Fm-3m NaF(100) on P-421m BaTe3(001); ML-r2SCAN+rVV10; interfacial dipole energy: -0.13 eV